Surrogate-model predictions for materials that may not exist (not first-principles results)

We ran ML-r²SCAN+rVV10 shifted to the HSE06 gap on C7HIKNO4 (P21/c) and found that its predicted onset energy in excess of the band gap Eg is 0.049 eV.
When Rb3ScV2O8 (P-3m1) is calculated with ML-r²SCAN shifted to the HSE06 gap, the predicted onset energy in excess of the band gap Eg is 0.145 eV.
We ran ML-r²SCAN+rVV10 shifted to the HSE06 gap on Tl3Y3HfS8 (R-3m) and found that its predicted onset energy in excess of the band gap Eg is 1.098 eV.
When Ca3TiSn2N6 (C2/m) is calculated with ML-r²SCAN shifted to the HSE06 gap, the predicted onset energy in excess of the band gap Eg is 0.345 eV.
We ran ML-r²SCAN shifted to the HSE06 gap on CaIrSnO6 (C2/c) and found that its predicted onset energy in excess of the band gap Eg is 0.114 eV.
When HfMg14V3CoO21 (P1) is calculated with ML-r²SCAN+U shifted to the HSE06 gap, the predicted onset energy in excess of the band gap Eg is 0.113 eV.
We ran ML-r²SCAN+rVV10 shifted to the HSE06 gap on Bi2O2ICl (P4/nmm) and found that its predicted onset energy in excess of the band gap Eg is 0.804 eV.
We ran ML-r²SCAN shifted to the HSE06 gap on GeS2 (P2_1/c) and found that its predicted onset energy in excess of the band gap Eg is 0.132 eV.